Surrogate-model predictions

tetragonal zirconium oxide, C hopping between interstitial positions, q=+2
functional: ML-estimated hybrid DFT (HSE06)
migration barrier: 1.22 eV

baddeleyite-type hafnium dioxide, Li<sub>i</sub>-Si<sub>O</sub>
functional: ML-estimated hybrid DFT (HSE06)
binding energy (positive if they attract) (Fermi level at the conduction band's bottom): 0.37 eV

4H-carborundum, F<sub>i</sub>-Ag<sub>Si</sub>
functional: surrogate hybrid DFT (HSE06)
remark: shallow levels aren't counted
transition level below conduction band (-2/-3): 0.71 eV